Machine-learning estimates, not calculations

Within ML-HSE06, O on N's site next to Sr on B's site in h-BN in P63/mmc (remark: shallow levels aren't counted) is found to have a (1+/0) CTL above the VBM of 1.08 eV.

Within ML-HSE06, C on As's site next to Cl on As's site in cubic BAs in F-43m (remark: shallow levels aren't counted) is found to have an acceptor ionization energy (0/1−) of 1.63 eV.

A nearest-neighbor H_i–Li_Si pair in zinc-blende SiC was studied in ML-HSE06 (remark: shallow levels aren't counted), where its acceptor ionization energy (0/1−) equals 0.68 eV.

Within ML-estimated HSE06, a nearest-neighbor Cu_i–Fe_Ga pair in hexagonal GaN (remark: shallow levels aren't counted) is found to have a (2+/1+) CTL above the VBM of 0.73 eV.

Ag on Zr's site next to interstitial Cu in monoclinic ZrO2 in P21/c was studied in surrogate HSE06 (remark: shallow levels aren't counted), where its (2−/4−) CTL above the VBM equals 5.16 eV.

Within ML-predicted HSE06, a nearest-neighbor Ta_Hf–Cd_Hf pair in baddeleyite-type HfO2 (remark: shallow levels aren't counted) is found to have a (2−/3−) CTL above the VBM of 5.6 eV.

Within ML-HSE06, a nearest-neighbor Ti_Si–Mn_Si pair in β-Si3N4 (remark: shallow levels aren't counted) is found to have a (1+/0) CTL above the VBM of 1.17 eV.

Within ML-predicted HSE06, a nearest-neighbor Ti_W–Nb_W pair in 2H-WS2 (remark: shallow levels aren't counted) is found to have a (2−/3−) CTL above the VBM of 1.25 eV.

A nearest-neighbor Co_i–Ga_Al pair in wurtzite AlN was studied in ML-HSE06 (remark: shallow levels aren't counted), where its (3+/2+) CTL above the VBM equals 0.16 eV.

Interstitial H next to interstitial Mn in 2H-MoS2 in P63/mmc was studied in ML-HSE06 (remark: shallow levels aren't counted), where its (1+/0) CTL above the VBM equals 1.09 eV.

Within ML-HSE06, a nearest-neighbor Mn_i–F_Se pair in zinc-blende ZnSe in #216 (remark: shallow levels aren't counted) is found to have a (2+/1+) CTL above the VBM of 1.46 eV.

A nearest-neighbor Te_O–Al_In pair in bixbyite In2O3 in #206 was studied in ML-estimated HSE06 (remark: shallow levels aren't counted), where its (6+/4+) CTL above the VBM equals 0.6 eV.

A nearest-neighbor Cl_i–V_O pair in zincite (ZnO) was studied in estimated HSE06 (remark: shallow levels aren't counted), where its (3+/1+) CTL above the VBM equals 0.9 eV.

A nearest-neighbor Si_O–Al_Ga pair in ZnGaInO4 in #10 (an ordered alloy) was studied in ML-estimated HSE06 (remark: shallow levels aren't counted), where its acceptor ionization energy (0/1−) equals 2.54 eV.

A nearest-neighbor Se_O–Fe_Al pair in α-Al2O3 was studied in ML-estimated HSE06 (remark: shallow levels aren't counted), where its (1−/2−) CTL above the VBM equals 7.32 eV.

Within ML-estimated HSE06, a nearest-neighbor Li_i–C_O pair in A-La2O3 (remark: shallow levels aren't counted) is found to have a (7+/5+) CTL above the VBM of 2.36 eV.

A nearest-neighbor O_i–Cu_Si pair in alpha-quartz SiO2 in #154 was studied in surrogate HSE06 (remark: shallow levels aren't counted), where its (2−/3−) CTL above the VBM equals 5.76 eV.

Interstitial Li next to interstitial N in HfZrO4 in Pc (an ordered alloy) was studied in ML-predicted HSE06 (remark: shallow levels aren't counted), where its acceptor ionization energy (0/1−) equals 5.33 eV.

Within ML-HSE06, La on O's site next to Li on La's site in rhombohedral LaAlO3 in R-3c (remark: shallow levels aren't counted) is found to have a (1−/2−) CTL above the VBM of 4.3 eV.

A nearest-neighbor Cr_i–Al_Sn pair in rutile SnO2 in #136 was studied in estimated HSE06 (remark: shallow levels aren't counted), where its (2+/1+) CTL above the VBM equals 2.04 eV.

A defect pair of an interstitial vanadium atom and P substituting for Si in zinc-blende SiGe (an ordered alloy) was studied in estimated HSE06 (remark: shallow levels aren't counted), where its (1+/0) CTL above the VBM equals 0.82 eV.

A nearest-neighbor Te_As–Re_Al pair in cubic AlAs was studied in ML-estimated HSE06 (remark: shallow levels aren't counted), where its (1+/0) CTL above the VBM equals 1.5 eV.

Within ML-predicted HSE06, a nearest-neighbor N_i–N_O pair in anatase TiO2 in #141 (remark: shallow levels aren't counted) is found to have a (0/2−) CTL above the VBM of 2.83 eV.

A nearest-neighbor Li_i–Mg_Si pair in diamond cubic Si in #227 was studied in estimated HSE06 (remark: shallow levels aren't counted), where its acceptor ionization energy (0/1−) equals 0.26 eV.